Approximate values from a learned model for materials that may not exist (not first-principles results)

ML-r2SCAN with HSE06 band edges run on Ba6SnNb4O18 (R-3m, no. 166), substitutional N on the O site, optimal growth conditions for forming the defect (remark: further charges may be stable) finished: formation energy for E_F in the middle of the band gap = 2.23 eV
ML-r2SCAN+rVV10 run on amorphous Fe74Ti26 oxide (remark: a learned potential made the glass) finished: ΔE_form = -2.44 eV per atom
ML-r2SCAN+rVV10 run on amorphous As31S69 (remark: a learned potential made the glass) finished: modulus of elasticity in tension = 12.7 GPa
ML-DFT-r2SCAN run on La2Ir5Ge4 (Fmmm, no. 69) finished: bulk modulus = 164 GPa
ML-r2SCAN+rVV10 run on amorphous Hf39Zr31Fe23La7 oxide (remark: a learned potential made the glass) finished: modulus of elasticity in tension = 126 GPa
ML-r2SCAN+rVV10 run on a-As15Ge3Sb5Se77 (remark: a learned potential made the glass) finished: ΔE_form = -0.01 eV per atom
ML-HSE06 + SOC run on GaAs0.5P0.4375Sb0.0625/Ge (substrate: Si0.34375Ge0.65625(001)) (remark: this method failed a lab check) finished: band offset CBM(second layer) − CBM(first layer) = -0.15 eV
ML-r2SCAN+rVV10 run on AgVP2 (P21/m, no. 11), (10-1) surface plane finished: γ_surf = 0.95 J/m²